Machine-learning estimates, not calculations

{"compound": "tetragonal TmOI(001)/orthorhombic Rb2Se3(010) stack", "method": "ML-predicted r²SCAN+rVV10", "interfacial work of separation [J m⁻²]": 0.29}
{"compound": "L21 Co2MnAl(110)/orthorhombic Ge2ON2(100) stack", "method": "ML-predicted r²SCAN+rVV10", "remark": "this method failed a lab check: work of separation", "interfacial work of separation [J m⁻²]": 2.76}